Output of a DFT surrogate (not first-principles results).

[ML-r²SCAN] Nb, single copper impurity atom: E_sol relative to the pure solute element = 0.46 eV
[an ML model of a dielectric-dependent hybrid + spin-orbit coupling] β-(AlₓGa₁₋ₓ)₂O₃ (x = 0.375)/β-(InₓGa₁₋ₓ)₂O₃ (x = 0.25) heterostructure on β-Al₀.₂₅In₀.₂₅Ga₁.₅O₃(010) (remark: this method failed a lab check): hole barrier from β-Al₀.₇₅Ga₁.₂₅O₃ into β-In₀.₅Ga₁.₅O₃ = 0.00 eV
[ML-r2SCAN+rVV10] cubic RuAl(110)/X₁-La₂SiO₅(100) stack (remark: this method failed a lab check): work of separation W_sep = 1.13 J m-2
[ML-r2SCAN+rVV10] WC-type ZrTe(112̄0)/tetragonal InGaSb₂(100) [zincblende (110)] stack (remark: this method failed a lab check): work of separation W_sep = 1.23 J m-2
[ML-r2SCAN+rVV10] K3Tm3Zr3Se4S8 (Pm): electron effective mass = 0.83 m₀
[ML-r²SCAN] Ra₂Y₃Mg₁₀Pt₅ (C2/m) (remark: without LO-TO splitting): top zone-centre optical mode = 273 cm-1
[ML-r²SCAN] MgPt8 (I4/mmm): formation enthalpy = -0.30 eV per atom
[ML-r²SCAN] I in Al at 700 K: GB segregation free energy = -1.77 eV
[ML-r2SCAN+rVV10] amorphous Mo68Hf32 oxide (remark: a learned potential made the glass): dens. = 5.71 g/cc
[ML-r²SCAN] SrMgNiH4 (P213): mh = 3.22 m₀
[ML-HSE06] Ge₂V₂O₇ (C2/c): ε_inf = 3.44
[ML-r2SCAN+rVV10] MgCd₅Sb₂Cl₆ (P312): mh = 0.95 m₀
[ML-r2SCAN+rVV10] amorphous Na53Mo44La3 oxide (remark: a learned potential made the glass): dens. = 4.07 g/cc
[ML-r2SCAN+rVV10] C₂H₁₀GaN (C2/c): formation enthalpy = -0.14 eV per atom
[ML-r²SCAN] SrCa₂Si₅ (Cmcm): shear modulus = 36.9 GPa
[ML-HSE06] RbK(OH)Cl(100) surface (P2₁/m), from the bulk band edges: ionization energy = 5.76 eV
[ML-RPBE] Pd₂Pt₂Lu₅Au₁₁(102) surface (P4/mmm): RPBE adsorption energy of O = -0.03 eV
[ML-r2SCAN+rVV10] V(110) on PtSi(111) (MnP structure) (remark: this method failed a lab check): work of separation W_sep = 4.25 J m-2
[an ML model of a learned potential] amorphous La₀.₇₂Si₀.₂₅Ti₀.₀₃O₁.₃₁₈N₀.₂₁₅: dens. = 5.48 g/cc
[ML-r2SCAN+rVV10 with HSE06 band edges] 1L-GaTe on a ZrTe₂ electrode (remark: this method failed a lab check): n-type SBH = 1.38 eV
[ML-r2SCAN+rVV10 with HSE06 band edges] D03 Fe₃Si(111)/perovskite GdScO₃(001) interface (remark: this method failed a lab check; 4f levels left out): n-type SBH = 2.77 eV
[ML-r²SCAN] C₅H₄OS₃ (P2₁/c): electron effective mass = 4.1 m₀
[ML-r²SCAN] stack with a mixed oxide of uranium (75%) and zirconium (25%) between amorphous SiO₂ and amorphous HfO₂ (remark: a learned potential made the glass; this method failed a lab check; the HfO2 is largely crystalline): shift in threshold voltage = -0.202 V
[ML-r²SCAN] Mg2TePd23Pb3Au9 (P21/m): Drude plasma frequency = 3.20 eV
[ML-r²SCAN] Nb₄ZrAlGe₂ (P6̄m2): compression modulus = 157 GPa
[ML-r2SCAN+U+rVV10] (VO)₂(SeO₃)₂·5H₂O (C2/c): mh = 13.3 m₀
[ML-r2SCAN with HSE06 band edges] Ir2Si on c-BN(110) (remark: this method failed a lab check): n-type SBH = 3.09 eV
[ML-r²SCAN] Ni₂(PO₄)₃ (C2/c): shear modulus = 33.5 GPa
[ML-r²SCAN] Mg₂Ga₅Al₂ (P1̄): Drude plasma frequency = 7.06 eV
[ML-r2SCAN+rVV10] CrInSe3 (Pnma): mh = 1.46 m₀
[ML-r²SCAN] LaNiP₂ (P4/nmm): Drude plasma frequency = 3.90 eV
[ML-r²SCAN] Li₂CaO₂ (P6₃/mmc): ε(0) = 11.2